1. stack with Al oxide between amorphous SiO2 and amorphous HfO2: ML-r2SCAN (remark: a learned potential made the glass; this method failed a lab check; the HfO2 is largely crystalline) ΔVth 0.200 V
2. V2Si3O9 in P321, no. 150: ML-r²SCAN+U (remark: without LO-TO splitting) highest phonon wavenumber at q = 0 (without LO–TO splitting) 1135 cm^-1
3. melt-quenched amorphous 66.1In2O3–12.5Ga2O3–21.4SiO2 (mol%): ML-r²SCAN+rVV10 (remark: a learned potential made the glass) density 6.16 g/cm^3
4. AlGaPt2Sr in I-4m2, no. 119: ML-PBEsol+SOC ρ(300 K) 18.3 uOhm cm